the SiGe/Al₀.₉Sc₀.₁O₁.₅ interface was studied in ML-r²SCAN with hybrid band edges (remark: a learned potential made the glass; this method failed a lab check), where its electron injection barrier equals 2.18 eV.
amorphous AlPO4 on GaAs was studied in ML-r²SCAN with hybrid band edges (remark: a learned potential made the glass; this method failed a lab check), where its electron injection barrier equals 3.77 eV.
Within ML-r²SCAN with hybrid band edges, the SiGe/In₀.₇Ti₀.₃ON₀.₄₃ interface (remark: a learned potential made the glass; this method failed a lab check) is found to have an electron injection barrier of -0.51 eV.
Within ML-r²SCAN with hybrid band edges, the InAlAs₂/Tm₀.₇Al₀.₃O₀.₉₁N₀.₃₉ interface (remark: a learned potential made the glass; this method failed a lab check; 4f levels left out) is found to have an electron injection barrier of 1.47 eV.
the germanium/Be₀.₂Ba₀.₈O interface was studied in ML-r²SCAN with hybrid band edges (remark: a learned potential made the glass; this method failed a lab check), where its electron injection barrier equals 1.89 eV.
Within ML-r²SCAN with hybrid band edges, after melting in r²SCAN, the SiGe/Al₂Si₂Se₇ interface (remark: this method failed a lab check) is found to have an electron injection barrier of 1.68 eV.
Within ML-r²SCAN with hybrid band edges, the ML molybdenum disulfide/As₀.₅Sn₀.₅O₁.₃₇N₀.₅₉ interface (remark: a learned potential made the glass; this method failed a lab check) is found to have an electron injection barrier of 0.02 eV.
the SiGe/Ti₂Y₂O₇ interface was studied in ML-r²SCAN with hybrid band edges (remark: a learned potential made the glass; this method failed a lab check), where its electron injection barrier equals 1.23 eV.
Within ML-r²SCAN with hybrid band edges, the gallium nitride/Ti₀.₇Al₀.₃O₁.₈₅ interface (remark: a learned potential made the glass; this method failed a lab check) is found to have an electron injection barrier of 0.94 eV.
amorphous Al0.9Si0.1O1.55 on monolayer MoS2 was studied in ML-r²SCAN with hybrid band edges (remark: a learned potential made the glass; this method failed a lab check), where its electron injection barrier equals 2.25 eV.
Within ML-r²SCAN with hybrid band edges, amorphous Hf0.9P0.1O2.05 on monolayer WS2 (remark: a learned potential made the glass; this method failed a lab check) is found to have an electron injection barrier of 1.94 eV.
amorphous In0.9Ta0.1O1.6 on GaN was studied in ML-r²SCAN with hybrid band edges (remark: a learned potential made the glass; this method failed a lab check), where its electron injection barrier equals -1.25 eV.